Machine-learning estimates, not calculations

[surrogate r2SCAN+rVV10] cubic YSe(100) deposited on cubic LaSb(100): work of separation W_sep = 0.77 J/m²
[surrogate r2SCAN+rVV10] body-centered cubic Ta(100) deposited on monoclinic MnPS3(001) (remark: this method failed a lab check: work of separation): work of separation W_sep = 3.1 J/m²
[surrogate r2SCAN+rVV10] hexagonal Al5C3N(0001) deposited on trigonal BaMg2P2(0001): work of separation W_sep = 0.71 J/m²
[surrogate r2SCAN+rVV10] pyrite-type PdAs2(111) deposited on bcc Cs(111): work of separation W_sep = 1.26 J/m²
[surrogate r2SCAN+rVV10] tetragonal Ta3B2(100) deposited on ζ-Fe2N-type W2C(010): work of separation W_sep = 5.46 J/m²
[surrogate r2SCAN+rVV10] monoclinic TiO(001) deposited on tetragonal PdHg(101): work of separation W_sep = 2.11 J/m²
[surrogate r2SCAN+rVV10] Ru-terminated RuSi(111) covered by Pd(111) (remark: this method has passed no lab check, and failed one on pairs that react): work of separation W_sep = 3.61 J/m²
[surrogate r2SCAN+rVV10] D03 LaMg3(110) deposited on monoclinic TaON(100) (remark: this method failed a lab check: work of separation): work of separation W_sep = 2.02 J/m²
[surrogate r2SCAN+rVV10] monoclinic TaON(100) deposited on NaCl-type LiI(111): work of separation W_sep = 0.54 J/m²
[surrogate r2SCAN+rVV10] tetragonal W2B(101) deposited on cubic KCl(100) (remark: this method failed a lab check: work of separation): work of separation W_sep = 0.54 J/m²
[surrogate r2SCAN+rVV10] cubic LaRu2(111) deposited on tetragonal PaAs2(001): work of separation W_sep = 2.02 J/m²
[surrogate r2SCAN+rVV10] Pm-3n Mo3Ga(111) on P63/mmc Hf2S(10-10): work of separation W_sep = 3.12 J/m²